Q: What does ML-DFT (r2SCAN) give for Ba₃Zn₃(SeO₆)(PO₄)₂ (space group P321)?
A: The total integrated IR intensity is 13045 km/mol.

Task: estimate the ML-r2SCAN and PBEsol+U result for SrMnAsF (space group P4/nmm).
Answer: total integrated IR intensity 967 km/mol